Estimates from a network trained on simulations for possibly hypothetical materials (not calculations).

At the ML-r2SCAN+U level, Mg2CrTa3O8 (R-3) shows a me* of 4 mₑ.
At the ML-r2SCAN+rVV10 level, Y2Mg3Zn3Co10 (R3m) shows a shear elastic modulus of 48 GPa.
According to ML-PBEsol, Nb2V4Ga3C3 (C2/c) has a bulk elastic modulus of 196 GPa.
According to ML-r²SCAN, the (111) YMgAgZn surface (F-43m) has a work function Φ of 3.5 eV.
At the ML-r²SCAN level, the (121) Ba3Au4Bi4 surface (Immm) shows a specific surface energy of 0.4 J m-2.
According to ML-r²SCAN, a dilute Zn solute in La (Im-3m) has an E_sol relative to the pure solute element of -0.1 eV.
At the ML-r2SCAN+rVV10 level, HfV2O7 (P2/c) shows a ΔEf of -2.9 eV atom⁻¹.
At the ML-r²SCAN level, the (100) Re2ZnGe surface (Fm-3m) shows a work function Φ of 4.5 eV.
According to ML-r²SCAN, Be3CdS4 (Pmn21) has a r2SCAN high-frequency relative permittivity of 5.1.
At the ML model of a dielectric-dependent hybrid+SOC level, the junction between β-(AlxGa1−x)2O3 (x = 0.75) and β-(AlxGa1−x)2O3 (x = 0.375) on β-AlIn0.25Ga0.75O3(−201) (remark: this method failed a lab check) shows an electron barrier from the first layer into the second layer of -0.6 eV.
According to ML-r²SCAN, LiPb2MnO6 (R3) has an estimated VBM–CBM gap of 0.0 eV.
At the ML-r2SCAN and r2SCAN+rVV10 level, Li2HgSiSe3S (Cm) shows a static k value of 11.
At the ML-r2SCAN+rVV10 level, K2ReCl5F (I4mm) shows a hole mass of 2.9 mₑ.
At the ML-r2SCAN with HSE06's shift level, amorphous Al35.5La10O27.3N27.3 (remark: a learned potential made the glass; this method failed a lab check) shows an estimated optical band gap Eg from the Tauc plot of 4.1 eV.
At the ML-r²SCAN level, an isolated Ag solute atom in Hf (P63/mmc) shows an E_sol relative to the pure solute element of 0.4 eV.
At the ML-r²SCAN level, the (110) surface of ScTaN2 (P4/mmm) shows a specific surface energy of 1.4 J m-2.
According to ML-r²SCAN, Be2IrO4 (I-42d) has a static k value of 11.
At the ML-r²SCAN level, RuW on amorphous ZrO2 (remark: a learned potential made the glass) shows a work of separation W_sep without relaxation of 2.6 J m-2.
According to ML-HSE06+SOC, the junction between AlSb and InxAl1−xAs (x = 0.375) on GaSb(001) (remark: this method failed a lab check) has an electron barrier from the first layer into the second layer of -0.7 eV.
At the ML-r2SCAN with HSE06 band edges level, the InGaP2(001)/MgCu2 interface (remark: this method failed a lab check) shows an electron injection barrier of 0.7 eV.
At the ML-r²SCAN level, the ZnO(0001)/HfSn interface shows an interfacial energy of -3.2 J m-2.
At the ML-r2SCAN+rVV10 level, an isolated Co solute atom in Bi (R-3m) shows an E_sol relative to the pure solute element of 2.3 eV.
According to ML-r2SCAN+rVV10, Ti2AlN(0001) [P63/mmc] grown on Tl(10-11) [P63/mmc] (remark: this method failed a lab check) has an interface separation energy of 2.7 J m-2.
At the ML-r²SCAN level, the (110) TiTaRu2 surface (Fm-3m) shows a specific surface energy of 2.3 J m-2.
At the ML-r2SCAN+D3 level, amorphous gallium-germanium-silicon (79 at.% Ga, 5 at.% Ge and 16 at.% Si) (remark: a learned potential made the glass) shows a ΔE_form of -0.5 eV atom⁻¹.
At the ML-r2SCAN+U+rVV10 level, MnHfF6·5H2O (C2) shows a ΔEf of -2.0 eV atom⁻¹.
At the ML-PBEsol level, the (210) Nb6GaAl surface (Pm-3) shows a work function Φ of 4.2 eV.
At the ML-r2SCANh level, RaW2SnO6 (R3m) shows an ε∞ of 5.8.
At the ML-r2SCAN+rVV10 level, an isolated Ti solute atom in Sb (R-3m) shows an E_sol relative to the pure solute element of 0.7 eV.
At the ML-r²SCAN level, HfGe (Pnma) shows an average linear thermal expansion coefficient at 300 K of 9 ppm/K.
At the ML model of the study of adsorption in HSE06 (starting from r2SCAN's structures) level, the (10-10) Zr5SnSb3 surface (P63/mcm) shows a hybrid-DFT (HSE06) adsorption energy for *H of -1.2 eV.
At the ML-r²SCAN level, a-SiO2/(Tc,Pm)Ox/a-HfO2 (Tc:Pm = 75:25 in the interlayer) (remark: a learned potential made the glass; this method failed a lab check; the HfO2 is largely crystalline) shows a threshold voltage shift of -0.31 V.